Machine-learning estimates, not calculations

{"compound": "cubic Nb3Sn(100)/tetragonal SnO2(110) junction", "method": "surrogate r²SCAN+rVV10", "remark": "this method failed a lab check: work of separation", "W_sep [J m-2]": 2.55}
{"compound": "cubic Fe(111)/rhombohedral TlErS2(0001) junction", "method": "surrogate r²SCAN+rVV10", "remark": "this method failed a lab check: work of separation", "W_sep [J m-2]": 1.05}
{"compound": "Mo(110) deposited on Ti-terminated Ti5Si3(0001) (Mn5Si3 structure)", "method": "surrogate r²SCAN+rVV10", "remark": "this method has passed no lab check, and failed one on pairs that react", "W_sep [J m-2]": 3.76}
{"compound": "cubic TlBr(110)/orthorhombic SrZrO3(010) junction", "method": "surrogate r²SCAN+rVV10", "W_sep [J m-2]": 0.75}
{"compound": "Ca(001) deposited on RhSi(110) (FeSi structure)", "method": "surrogate r²SCAN+rVV10", "remark": "this method has passed no lab check, and failed one on pairs that react", "W_sep [J m-2]": 2.34}
{"compound": "β-Ta2N(0001)/tetragonal BaTe3(101) junction", "method": "surrogate r²SCAN+rVV10", "remark": "this method failed a lab check: work of separation", "W_sep [J m-2]": 2.91}
{"compound": "hexagonal WC(11-20)/δ-Ni2Si(001) junction", "method": "surrogate r²SCAN+rVV10", "W_sep [J m-2]": 5.07}
{"compound": "P6422 TaSi2(0001) on I4/m Nb4N5(100)", "method": "surrogate r²SCAN+rVV10", "W_sep [J m-2]": 2.6}
{"compound": "NaCl-type LiH(100)/trigonal MgBe2N2(10-11) junction", "method": "surrogate r²SCAN+rVV10", "W_sep [J m-2]": 1.08}
{"compound": "Pb(111) on GaPO4(01−12) (berlinite structure)", "method": "surrogate r²SCAN+rVV10", "remark": "this method failed a lab check: a work of adhesion's change between two substrates", "W_sep [J m-2]": 0.31}
{"compound": "Sr(001) on W2B(101) (CuAl2 structure)", "method": "surrogate r²SCAN+rVV10", "remark": "this method has passed no lab check, and failed one on pairs that react", "W_sep [J m-2]": 2.19}
{"compound": "P4/nmm ZrS(001) on P63/mmc Ru(0001)", "method": "surrogate r²SCAN+rVV10", "W_sep [J m-2]": 2.24}
{"compound": "P63/mmc Ru(10-10) on I4/mmm Pt2Si(100)", "method": "surrogate r²SCAN+rVV10", "W_sep [J m-2]": 4.25}
{"compound": "Fm-3m Al(111) on Cmc21 Mg2PN3(100)", "method": "surrogate r²SCAN+rVV10", "remark": "this method failed a lab check: work of separation", "W_sep [J m-2]": 1.38}
{"compound": "tetragonal Hf2Si(101)/anti-ThCr2Si2-type Gd2BiO2(103) junction", "method": "surrogate r²SCAN+rVV10", "W_sep [J m-2]": 2.33}
{"compound": "Ru(0001) on Mo-ended SrMoO3(001) (cubic perovskite structure)", "method": "surrogate r²SCAN+rVV10", "remark": "this method has passed no lab check, and failed one on pairs that react", "W_sep [J m-2]": 3.02}